Values estimated by a neural network for known or invented materials

compound  symmetry  case  method  result
CaCuN  P42/mmc, No. 131  -  ML-DFT-r2SCAN  elastic tensor component C13 49 GPa
Sr2ZnAl7  P-4m2, No. 115  -  ML-DFT-r2SCAN  DOS at the Fermi level 0.209 per eV per atom
CaNdHO2F2  P3, No. 143  -  ML-DFT-r2SCAN  universal elastic anisotropy index 0.218
Mg2CaSe3  Cc, No. 9  calculated at 300 K  ML-r2SCAN+rVV10  lattice thermal conductivity at a grain size of 100 nm 2.05 W m-1 K-1